Pb3Au deposited on SiO2 / ML-r²SCAN (remark: a learned potential made the glass) / unrelaxed W_sep: 0.06 J m⁻²
crystalline V3YN4 on amorphous Al2O3 / ML-r²SCAN (remark: a learned potential made the glass) / unrelaxed W_sep: 1.49 J m⁻²
largely disordered AlAu deposited on ZrO2 / ML-r²SCAN (remark: a learned potential made the glass) / unrelaxed W_sep: 2.32 J m⁻²
Mo3V deposited on SiO2 / ML-r²SCAN (remark: a learned potential made the glass) / unrelaxed W_sep: 1.89 J m⁻²
Cd3Ta deposited on SiO2 / ML-r²SCAN (remark: a learned potential made the glass) / unrelaxed W_sep: 0.18 J m⁻²
crystalline Mo3Ru deposited on ZrO2, interfacial oxygen 2 nm⁻² / ML-r²SCAN (remark: a learned potential made the glass) / unrelaxed W_sep: 3.04 J m⁻²
Mn3Si deposited on Al2O3 / ML-r²SCAN (remark: a learned potential made the glass) / unrelaxed W_sep: 1.46 J m⁻²
Mg3Hf on amorphous ZrO2 / ML-r²SCAN (remark: a learned potential made the glass) / unrelaxed W_sep: 2.12 J m⁻²
Cd3Cu on amorphous ZrO2 / ML-r²SCAN (remark: a learned potential made the glass) / unrelaxed W_sep: 0.51 J m⁻²
crystalline Ta3WN4 deposited on HfO2 / ML-r²SCAN (remark: a learned potential made the glass) / unrelaxed W_sep: 1.31 J m⁻²
Ru3Cu on amorphous Al2O3 with 4.5 O/nm² between them / ML-r²SCAN (remark: a learned potential made the glass) / unrelaxed W_sep: 1.81 J m⁻²
largely disordered Hf3Ca deposited on ZrO2, interfacial oxygen 7 nm⁻² / ML-r²SCAN (remark: a learned potential made the glass) / unrelaxed W_sep: 3.75 J m⁻²
V3Nb deposited on ZrO2 / ML-r²SCAN (remark: a learned potential made the glass) / unrelaxed W_sep: 3.83 J m⁻²
Nb3Ga on amorphous SiO2 / ML-r²SCAN (remark: a learned potential made the glass) / unrelaxed W_sep: 1.09 J m⁻²
Tc3Si on amorphous HfO2 / ML-r²SCAN (remark: a learned potential made the glass) / unrelaxed W_sep: 2.06 J m⁻²
crystalline Ta3Pt deposited on ZrO2 / ML-r²SCAN (remark: a learned potential made the glass) / unrelaxed W_sep: 3.86 J m⁻²
CdW deposited on ZrO2, interfacial oxygen 2 nm⁻² / ML-r²SCAN (remark: a learned potential made the glass) / unrelaxed W_sep: 1.97 J m⁻²
Y3Sr deposited on HfSiO4 / ML-r²SCAN (remark: a learned potential made the glass) / unrelaxed W_sep: 3.00 J m⁻²
crystalline Ti3Mo deposited on HfO2 / ML-r²SCAN (remark: a learned potential made the glass) / unrelaxed W_sep: 4.04 J m⁻²
RuPb on amorphous HfSiO4 / ML-r²SCAN (remark: a learned potential made the glass) / unrelaxed W_sep: 0.13 J m⁻²
MgHf deposited on HfO2 / ML-r²SCAN (remark: a learned potential made the glass) / unrelaxed W_sep: 2.29 J m⁻²
crystalline Hf3NbN4 deposited on HfO2, interfacial oxygen 2 nm⁻² / ML-r²SCAN (remark: a learned potential made the glass) / unrelaxed W_sep: 4.48 J m⁻²
largely disordered AgAl deposited on Al2O3, interfacial oxygen 2 nm⁻² / ML-r²SCAN (remark: a learned potential made the glass) / unrelaxed W_sep: 2.50 J m⁻²
largely disordered LaPt deposited on HfO2, interfacial oxygen 4.5 nm⁻² / ML-r²SCAN (remark: a learned potential made the glass) / unrelaxed W_sep: 3.45 J m⁻²
Ru3Sn deposited on HfO2 / ML-r²SCAN (remark: a learned potential made the glass) / unrelaxed W_sep: 0.77 J m⁻²
Al3Sb deposited on ZrO2, interfacial oxygen 2 nm⁻² / ML-r²SCAN (remark: a learned potential made the glass) / unrelaxed W_sep: 2.61 J m⁻²
largely disordered Zr3Rh deposited on Al2O3 / ML-r²SCAN (remark: a learned potential made the glass) / unrelaxed W_sep: 3.91 J m⁻²
Pt3Ir deposited on HfSiO4 / ML-r²SCAN (remark: a learned potential made the glass) / unrelaxed W_sep: 0.75 J m⁻²
NbSn deposited on Al2O3, interfacial oxygen 2 nm⁻² / ML-r²SCAN (remark: a learned potential made the glass) / unrelaxed W_sep: 1.25 J m⁻²
crystalline Zr3Ti deposited on Al2O3 / ML-r²SCAN (remark: a learned potential made the glass) / unrelaxed W_sep: 4.11 J m⁻²
largely disordered NiTi deposited on ZrO2 / ML-r²SCAN (remark: a learned potential made the glass) / unrelaxed W_sep: 4.38 J m⁻²
crystalline TaVN2 deposited on Al2O3 / ML-r²SCAN (remark: a learned potential made the glass) / unrelaxed W_sep: 1.73 J m⁻²